Estimates, from a fitted model

ML-estimated lattice parameter [Å]:
Gd$_6$Ni$_{23}$ (#225) | 5.57
I$_4$P (#141) | 10.0
Ca0.9Sr2.1N2 (Ia-3) | 6.6
K3.94Rb0.06CdCl6 (R-3c) | 12.3
H$_4$C$_6$NClO (#88) | 10.5
Nd4.28CoMg0.72 (F-43m) | 13.5
As$_5$Ba$_5$Ga$_4$ (#104) | 8.1
Ca$_{2.35}$Tb$_{1.65}$Sn$_3$ (#220) | 8.8
AsO$_8$PSc$_2$ (#119) | 6.8
samarium tritelluride (#221) | 4.64
InSc$_2$Ti (#225) | 4.58
Cs3Sb2Br5.58I3.42 (P-3m1) | 7.6
ClLa$_2$O$_4$Sc (#123) | 3.95
N$_2$H$_8$Si$_{0.75}$Ge$_{0.25}$F$_6$ (#225) | 7.8
Hf$_{0.05}$Ti$_{0.95}$NiSn (#216) | 6.01
Mn$_4$O$_3$S (#129) | 4.10